At the ML-r²SCAN+rVV10 level, the InTe bilayer (remark: this method failed a lab check) shows a work of separation of 0.23 J/m².
According to ML-r²SCAN+rVV10, the AgSe2Cl bilayer (remark: this method failed a lab check) has a work of separation of 0.30 J/m².
At the ML-r²SCAN+rVV10 level, the HgCdAsBr bilayer (remark: this method failed a lab check) shows a work of separation of 0.36 J/m².
According to ML-r²SCAN+rVV10, the NiI2O8 bilayer (remark: this method failed a lab check) has a work of separation of 0.50 J/m².
At the ML-r²SCAN+rVV10 level, bilayer TaYTe4 (remark: this method failed a lab check) shows a work of separation of 0.31 J/m².
According to ML-r²SCAN+rVV10, the ScSe2 bilayer (remark: this method failed a lab check) has a work of separation of 0.34 J/m².
According to ML-r²SCAN+rVV10, the AuOCl bilayer (remark: this method failed a lab check) has a work of separation of 0.26 J/m².
At the ML-r²SCAN+rVV10 level, the Zr2PTe2 bilayer (remark: this method failed a lab check) shows a work of separation of 0.36 J/m².